{"formula": "Ta31.8La4.3O19.8N44.1 glass", "xc": "ML-r2SCAN+rVV10", "remark": "a learned potential made the glass", "Young's modulus [GPa]": 141}
{"formula": "TaGaPbO5", "sg": "C2/c, monoclinic", "xc": "ML-DFT-r2SCAN", "remark": "without LO-TO splitting", "highest zone-center phonon [cm⁻¹]": 867}
{"formula": "LaAl0.25Ga0.75O3/SrHfO3 on BiAlO3(001)", "xc": "an ML model of a dielectric-dependent hybrid + SOC", "remark": "this method failed a lab check", "electron barrier from the first layer into the second [eV]": 0.21}
{"formula": "hexagonal CdCsBr3", "case": "Br-site O (O_Br)", "xc": "ML-r2SCAN+rVV10 with HSE06 band edges", "remark": "further charges may be stable", "transition level above valence band (+1/0) [eV]": 1.55}
{"formula": "V5Si", "sg": "Cmmm, orthorhombic", "xc": "ML-DFT-PBEsol", "bulk modulus [GPa]": 205}
{"formula": "Zn0.0625Cd0.9375Se/ZnTe on Zn0.5Cd0.5Se(001)", "xc": "ML-HSE06 + SOC", "remark": "this method failed a lab check", "hole barrier from the first layer into the second [eV]": -0.88}
{"formula": "TiCu on 4H-SiC(0001)", "xc": "ML-r2SCAN with HSE06 band edges", "remark": "this method failed a lab check", "electron barrier [eV]": 1.22}
{"formula": "Ti2Pb3O9F2", "sg": "C2/c, monoclinic", "xc": "ML-r2SCAN+rVV10", "estimated band gap [eV]": 1.25}
{"formula": "RaSeCl", "sg": "C2/m", "case": "(10-1) surface, from the bulk band edges", "xc": "ML-DFT-HSE06", "ionization energy [eV]": 5.25}
{"formula": "IrFeSc", "sg": "Imma, orthorhombic", "case": "neutral vacant Fe site (Va_Fe), μ_Fe at the Fe-rich limit", "xc": "ML-DFT-r2SCAN", "formation energy [eV]": 2.04}
{"formula": "AlTi2O5", "sg": "Cmcm", "case": "(023) surface, from the bulk band edges", "xc": "ML-r2SCAN+rVV10", "ionization energy [eV]": 3.78}
{"formula": "CuAu (101) bonded to cubic perovskite-type SrMoO3 (110)", "xc": "ML-r2SCAN+rVV10", "remark": "this method failed a lab check", "work of separation [J/m²]": 1.38}
{"formula": "Tl (0001) bonded to Fe2P-type Pd2Si (10−11)", "xc": "ML-r2SCAN+rVV10", "remark": "this method failed a lab check", "work of separation [J/m²]": 1.56}
{"formula": "RbO4 (041) surface", "sg": "Cmce, orthorhombic", "xc": "ML-DFT-r2SCAN", "ionization energy [eV]": 4.72}
{"formula": "Ti4HfAs3", "sg": "Pnma, orthorhombic", "xc": "ML-DFT-r2SCAN", "shear modulus [GPa]": 73}
{"formula": "Si/Hg0.125Zn0.875Se heterojunction, (110) orientation, at the in-plane lattice constant of Al0.3125Ga0.6875P", "xc": "ML-HSE06 + SOC", "remark": "this method failed a lab check", "electron barrier from the first layer into the second [eV]": 0.13}